This document contains no calculations or measurements, only machine-learned estimates of what each named method would give. Some random noise has been added.

Entry for a single Sn atom replacing Si sitting between the Hf5Ge3 film and the Si(001) surface (remark: an idealized interface): ML-r2SCAN energy of segregation (dopant at the optimal interface site minus dopant in the semiconductor) = -0.42 eV.
In this work, the interface segregation energy for Fe at an interstitial site sitting between the Ta2AlC film and the Si(111) surface (remark: an idealized interface) at the ML-r2SCAN level is about -2.7 eV.
The pair binding energy (neutral charge states, negative if unbound) obtained with ML-HSE06 for the 1NN complex of interstitial Hf with the Si-on-Al substitution in α-Al2O3 is about 2.1 eV.
With ML-HSE06, the pairwise binding energy for a complex of substitutional F on the Ge site and the O interstitial at nearest-neighbour separation in SiGe (remark: all defects neutral) is about 2.7 eV.
Our ML-HSE06 estimate of the pairing energy (isolated neutral defects minus neutral pair, positive if bound) for Re occupying one Ge site as a nearest neighbour of the B-on-Si substitution in SiGe (F-43m) is 0.5 eV.
We consider Au(001) on rutile-type IrO2(110) with F at 6.3 atoms per nm² where the two meet (remark: this method has passed no lab check, and failed one on pairs that react), for which the ML-r2SCAN+rVV10 relaxed interfacial work of separation is about 1.8 J/m2.
For the first-neighbour pair formed by substitutional H on the Ge site and a single Se atom replacing Si in SiGe (F-43m), the pairing energy (isolated neutral defects minus neutral pair, positive if bound) expected from ML-HSE06 is 2.75 eV.
The value we adopt for the ML-HSE06 interstitial binding energy (relative to the existing neutral cluster and a distant neutral interstitial, positive if bound) of a monovacancy with one C substituted in its first shell in germanium after capturing Mn at an interstitial site is 4.4 eV.
Going by ML-HSE06, the interstitial trapping energy for the Pd_i defect trapped by the dopant-decorated vacancy Bi2V in Si (Fd-3m) (remark: all defects neutral) should be about 2.3 eV.
Note that the ML-r2SCAN+rVV10 relaxed film-substrate work of separation for Ir(001) deposited over a sheet density of 1.3e15 Ti atoms per cm² on Ga2O3(11-20) (corundum structure) (remark: this method failed a lab check: a work of adhesion's change between two substrates) is 4.4 J/m2.
Applied to the WP2/Si(111) interface with interstitial B (remark: an idealized interface), ML-r2SCAN gives the dopant segregation energy as -4.1 eV.
Here the pairing energy (isolated neutral defects minus neutral pair, positive if bound) for the 1NN complex of an interstitial N atom with the Mo_i defect in Si is given by ML-HSE06 as 1.69 eV.
Next is the Pd(111)-on-rutile-type TiO2(101) interface carrying 7.0 atoms/nm² of Ti (remark: this method failed a lab check: a work of adhesion's change between two substrates), where ML-r2SCAN+rVV10 puts the relaxed work of separation (cost per unit area of detaching the film, with the impurity on the more favourable face) at 3.0 J/m2.
If you need the pairing energy (isolated neutral defects minus neutral pair, positive if bound) for a pair of adjacent defects in α-Al2O3 comprising the Ni_i defect and an extra Mn atom between lattice sites, ML-HSE06 gives about 0.8 eV.
